{"formula": "Ga₂BiTe", "sg": "P3̄m1, trigonal", "xc": "ML-r²SCAN+rVV10", "ΔHf [eV atom⁻¹]": -0.18}
{"formula": "Li2BeSiS4", "sg": "I-4", "xc": "ML-r²SCAN, averaged at 300 K, over all directions", "avg. mh* [m_e]": 1.05}
{"formula": "VIr/Ga₂AsSb (110) contact", "xc": "ML-r²SCAN with HSE06 band edges", "remark": "this method failed a lab check", "n-type barrier height [eV]": 0.11}
{"formula": "CaMn₅Si₃", "sg": "P4₃, tetragonal", "xc": "ML-r2SCAN meta-GGA", "estimated bandgap energy [eV]": 0.00}
{"formula": "Ba₂SiTe₄", "sg": "R3̄m, rhombohedral", "xc": "ML-r²SCAN, over all directions", "conduction-band effective mass [m_e]": 0.47}
{"formula": "Al₀.₇₅Ga₀.₂₅As₀.₈₇₅Sb₀.₁₂₅/AlAs heterojunction, pseudomorphic on In₀.₄₃₇₅Ga₀.₅₆₂₅P(001)", "xc": "ML-HSE06 + spin-orbit coupling", "remark": "this method failed a lab check", "conduction band lineup (AlAs measured from Al₀.₇₅Ga₀.₂₅As₀.₈₇₅Sb₀.₁₂₅) [eV]": -0.10}
{"formula": "Ni (111) coating on calcite-type MgCO₃ (101̄4)", "xc": "ML-r²SCAN+rVV10 with HSE06 band edges", "n-type barrier height [eV]": 2.74}
{"formula": "Cs2RbEuF6", "sg": "P21/c", "xc": "ML-r2SCAN meta-GGA", "hole effective mass mh* [m_e]": 28.4}
{"formula": "Co₃Ti gate on amorphous Al₂O₃", "xc": "ML-r2SCAN meta-GGA", "remark": "a learned potential made the glass", "unrelaxed Wad [J/m2]": 2.36}
{"formula": "LiBeAl₂Sb₃", "sg": "P6₃, hexagonal", "xc": "ML-r2SCAN meta-GGA", "remark": "without LO-TO splitting", "maximum zone-center phonon frequency (no LO-TO splitting) [cm-1]": 463}
{"formula": "non-crystalline Ge₁₆Se₇₃S₁₁", "xc": "ML-r²SCAN+rVV10", "remark": "a learned potential made the glass", "E [GPa]": 12.1}
{"formula": "Na₅ScO₄", "sg": "P2/m, monoclinic", "xc": "ML-r2SCAN meta-GGA", "hole effective mass mh* [m_e]": 6.2}
{"formula": "Ta₂Ni₅Ge", "sg": "Pbam, orthorhombic", "xc": "ML-r2SCAN meta-GGA", "plasma energy [eV]": 2.76}
{"formula": "NiIrYTe₂", "sg": "P6₃mc, hexagonal", "xc": "ML-r²SCAN+rVV10", "estimated bandgap energy [eV]": 0.00}
{"formula": "Cs₄K₂AlSb₃(100) surface", "sg": "Pm, monoclinic", "xc": "ML-r2SCAN meta-GGA", "surface energy [J/m2]": 0.18}
{"formula": "V13S16", "sg": "P-1", "case": "V on S's site", "xc": "ML-HSE06 hybrid DFT", "remark": "further charges may be stable", "acceptor level (0/-) above Ev [eV]": 0.80}
{"formula": "NiAl (110) coating on spinel-type ZnAl₂O₄ (001)", "xc": "ML-r²SCAN+rVV10", "remark": "this method failed a lab check", "interfacial cleavage energy [J/m2]": 0.91}
{"formula": "Ag(001) on TiC(110) (rock salt structure)", "xc": "ML-r²SCAN+rVV10", "remark": "this method failed a lab check", "interfacial cleavage energy [J/m2]": 2.37}
{"formula": "NiIr₂Se₄", "sg": "Fd3̄m, cubic", "case": "neutral Ni vacancy, at the Ni-rich extreme", "xc": "ML-r2SCAN meta-GGA", "defect formation energy [eV]": 0.65}
{"formula": "amorphous Se73Mg15La12 oxide", "xc": "an ML model of a learned potential", "dens. [g cm⁻³]": 3.89}
{"formula": "Y₆Pd₂Si(112̄1) surface", "sg": "P6̄2m, hexagonal", "xc": "ML-r2SCAN meta-GGA", "workfunction [eV]": 3.22}
{"formula": "Co₂Au", "sg": "I4/mmm, tetragonal", "xc": "ML-r2SCAN meta-GGA", "G [GPa]": 60}
{"formula": "KYCdCl6", "sg": "P-31c", "xc": "ML-HSE06 hybrid DFT", "estimated bandgap energy [eV]": 5.83}
{"formula": "Ge₃₂Se₃₁S", "sg": "Pm3̄m, cubic", "xc": "ML-r2SCAN meta-GGA", "ΔHf [eV atom⁻¹]": -0.13}
{"formula": "amorphous Ta58N30Pb12 oxide", "xc": "ML-r2SCAN meta-GGA", "remark": "a learned potential made the glass", "static dielectric constant": 18.0}
{"formula": "Sr2Ga2O5", "sg": "Pbca", "xc": "ML-r2SCAN meta-GGA", "hole effective mass mh* [m_e]": 9.6}
{"formula": "non-crystalline 53.9SiO₂-19.8B₂O₃-26.3TiO₂ (mol%)", "xc": "ML-r2SCAN meta-GGA", "remark": "a learned potential made the glass", "static dielectric constant": 5.43}
{"formula": "KScSi₂TeS₅", "sg": "Pm, monoclinic", "xc": "ML-r²SCAN+rVV10", "G [GPa]": 13.7}
{"formula": "Zr3Au4", "sg": "R-3", "xc": "ML-r2SCAN meta-GGA", "incompressibility [GPa]": 144}
{"formula": "MnP4", "sg": "Cc", "case": "P vacancy, in the growth that favours it most", "xc": "ML-r²SCAN with HSE06 band edges", "remark": "further charges may be stable", "formation energy ΔEf with the Fermi level at the center of the bandgap [eV]": 2.59}
{"formula": "CsAgO", "sg": "I4/mmm, tetragonal", "case": "O-site C", "xc": "ML-r²SCAN+rVV10 with HSE06 band edges", "remark": "further charges may be stable", "donor level (+/0) above Ev [eV]": 1.66}
{"formula": "non-crystalline Si₄₆Ge₁₁S₂₄Se₁₉", "xc": "ML-r²SCAN+rVV10", "remark": "a learned potential made the glass", "formation energy E_f [eV atom⁻¹]": -0.22}